Surrogate-model predictions

We ran ML-predicted HSE06 hybrid DFT on the Ag–Na complex (Ag_{Si}–Na_{Si}) in 3C-carborundum (remark: shallow levels aren't counted) and found that its (2-/-) level relative to the valence band maximum is 1.22 eV.
When the F–Na complex (F_{O}–Na_{i}) in alpha-quartz silicon dioxide is calculated with ML-estimated HSE06 hybrid DFT (remark: shallow levels aren't counted), the (2-/0) level relative to the valence band maximum is 7.59 eV.